Output of a DFT surrogate for real and hypothetical materials

[ML-DFT-HSE06] BaBeBr2Cl2 [Im-3m]: electronic permittivity = 3.00
[ML-HSE06 + SOC] GeSn (Sn content 12.5%)/Si0.21875Ge0.6875Sn0.09375, pseudomorphic on Si0.25Ge0.75(001) (remark: this method failed a lab check): electron barrier from the first layer into the second = 0.08 eV
[ML-HSE06 on a learned potential's paths] NiF2 [R-3m], fluorine vacancy (V_F) diffusion, ion charge: -1, path: the easiest: migration barrier = 0.70 eV
[ML-r²SCAN+U] CoPd2HfO6 [C2/m], neutral hafnium monovacancy, under hafnium-rich conditions: formation energy = 12.28 eV
[ML-r²SCAN with HSE06's shift] S50Ge34Te16 glass (remark: a learned potential made the glass; this method failed a lab check): predicted Tauc gap = 1.32 eV
[ML-DFT-r2SCAN] largely disordered PbTi on an a-Al2O3 substrate, interfacial oxygen 7 nm⁻² (remark: a learned potential made the glass): unrelaxed work of separation = 2.67 J/m²
[ML-DFT-r2SCAN] crystalline IrNb on an a-Al2O3 substrate (remark: a learned potential made the glass; this method failed a lab check): effective work function = 4.39 eV
[ML-DFT-r2SCAN] InAs(110)/TiCr2 interface: interface energy = 0.38 J/m²